amorphous SiO<sub>2</sub>/HfO<sub>2</sub> with a mixed-oxide dipole layer (75% Zr, 25% Mg) was studied in ML-r²SCAN (remark: a learned potential made the glass; this method failed a lab check; the HfO2 is largely crystalline), where its threshold shift equals -0.137 V. amorphous SiO<sub>2</sub>/HfO<sub>2</sub> with a mixed-oxide dipole layer (75% Dy, 25% In) was studied in ML-r²SCAN (remark: a learned potential made the glass; this method failed a lab check; the HfO2 is largely crystalline), where its threshold shift equals -0.316 V. amorphous SiO2/HfO2 with an oxide layer of 75% Lu and 25% Yb was studied in ML-r²SCAN (remark: a learned potential made the glass; this method failed a lab check; the HfO2 is largely crystalline), where its threshold shift equals -0.256 V. Within ML-r²SCAN, amorphous SiO<sub>2</sub>/HfO<sub>2</sub> with a mixed-oxide dipole layer (75% Be, 25% Ce) (remark: a learned potential made the glass; this method failed a lab check; the HfO2 is largely crystalline) is found to have a threshold shift of -0.150 V. amorphous SiO<sub>2</sub>/HfO<sub>2</sub> with a dipole layer of Nd oxide was studied in ML-r²SCAN (remark: a learned potential made the glass; this method failed a lab check; the HfO2 is largely crystalline), where its threshold shift equals -0.574 V. amorphous SiO<sub>2</sub>/HfO<sub>2</sub> with a mixed-oxide dipole layer (50% V, 50% Mg) was studied in ML-r²SCAN (remark: a learned potential made the glass; this method failed a lab check; the HfO2 is largely crystalline), where its threshold shift equals -0.206 V. Within ML-r²SCAN, amorphous SiO<sub>2</sub>/HfO<sub>2</sub> with a mixed-oxide dipole layer (50% Dy, 50% Tc) (remark: a learned potential made the glass; this method failed a lab check; the HfO2 is largely crystalline) is found to have a threshold shift of -0.288 V. amorphous SiO<sub>2</sub>/HfO<sub>2</sub> with a mixed-oxide dipole layer (75% Ga, 25% Zr) was studied in ML-r²SCAN (remark: a learned potential made the glass; this method failed a lab check; the HfO2 is largely crystalline), where its threshold shift equals 0.078 V. Within ML-r²SCAN, amorphous SiO<sub>2</sub>/HfO<sub>2</sub> with a mixed-oxide dipole layer (75% Sn, 25% Rb) (remark: a learned potential made the glass; this method failed a lab check; the HfO2 is largely crystalline) is found to have a threshold shift of -0.588 V. Within ML-r²SCAN, amorphous SiO<sub>2</sub>/HfO<sub>2</sub> with a mixed-oxide dipole layer (75% Ag, 25% Mg) (remark: a learned potential made the glass; this method failed a lab check; the HfO2 is largely crystalline) is found to have a threshold shift of -0.859 V. Within ML-r²SCAN, amorphous SiO2/HfO2 with an oxide layer of 75% Pr and 25% P (remark: a learned potential made the glass; this method failed a lab check; the HfO2 is largely crystalline) is found to have a threshold shift of -0.520 V. amorphous SiO<sub>2</sub>/HfO<sub>2</sub> with a mixed-oxide dipole layer (50% Te, 50% V) was studied in ML-r²SCAN (remark: a learned potential made the glass; this method failed a lab check; the HfO2 is largely crystalline), where its threshold shift equals -0.665 V. amorphous SiO<sub>2</sub>/HfO<sub>2</sub> with a mixed-oxide dipole layer (75% Ta, 25% Sr) was studied in ML-r²SCAN (remark: a learned potential made the glass; this method failed a lab check; the HfO2 is largely crystalline), where its threshold shift equals -0.440 V. amorphous SiO<sub>2</sub>/HfO<sub>2</sub> with a mixed-oxide dipole layer (50% Ga, 50% Ho) was studied in ML-r²SCAN (remark: a learned potential made the glass; this method failed a lab check; the HfO2 is largely crystalline), where its threshold shift equals -0.146 V. Within ML-r²SCAN, amorphous SiO<sub>2</sub>/HfO<sub>2</sub> with a mixed-oxide dipole layer (75% Zr, 25% Tl) (remark: a learned potential made the glass; this method failed a lab check; the HfO2 is largely crystalline) is found to have a threshold shift of -0.354 V. Within ML-r²SCAN, amorphous SiO<sub>2</sub>/HfO<sub>2</sub> with a dipole layer of Gd oxide (remark: a learned potential made the glass; this method failed a lab check; the HfO2 is largely crystalline) is found to have a threshold shift of -0.446 V. Within ML-r²SCAN, amorphous SiO<sub>2</sub>/HfO<sub>2</sub> with a mixed-oxide dipole layer (50% Li, 50% Tb) (remark: a learned potential made the glass; this method failed a lab check; the HfO2 is largely crystalline) is found to have a threshold shift of -0.680 V. Within ML-r²SCAN, amorphous SiO2/HfO2 with an oxide layer of 75% C and 25% Ta (remark: a learned potential made the glass; this method failed a lab check; the HfO2 is largely crystalline) is found to have a threshold shift of -0.512 V. Within ML-r²SCAN, amorphous SiO<sub>2</sub>/HfO<sub>2</sub> with a dipole layer of Ta oxide (remark: a learned potential made the glass; this method failed a lab check; the HfO2 is largely crystalline) is found to have a threshold shift of -0.220 V. Within ML-r²SCAN, amorphous SiO2/HfO2 with an oxide layer of 50% Cu and 50% Lu, at 10.9×10¹⁴ cations/cm² (remark: a learned potential made the glass; this method failed a lab check; the HfO2 is largely crystalline) is found to have a threshold shift of -0.461 V. amorphous SiO<sub>2</sub>/HfO<sub>2</sub> with a mixed-oxide dipole layer (50% In, 50% Nd) was studied in ML-r²SCAN (remark: a learned potential made the glass; this method failed a lab check; the HfO2 is largely crystalline), where its threshold shift equals -0.383 V. Within ML-r²SCAN, amorphous SiO<sub>2</sub>/HfO<sub>2</sub> with a mixed-oxide dipole layer (75% Sm, 25% Lu) (remark: a learned potential made the glass; this method failed a lab check; the HfO2 is largely crystalline) is found to have a threshold shift of -0.431 V. amorphous SiO<sub>2</sub>/HfO<sub>2</sub> with a mixed-oxide dipole layer (75% Nb, 25% La) was studied in ML-r²SCAN (remark: a learned potential made the glass; this method failed a lab check; the HfO2 is largely crystalline), where its threshold shift equals -0.280 V. amorphous SiO2/HfO2 with an oxide layer of 50% V and 50% P, at 3.6×10¹⁴ cations/cm² was studied in ML-r²SCAN (remark: a learned potential made the glass; this method failed a lab check; the HfO2 is largely crystalline), where its threshold shift equals -0.370 V.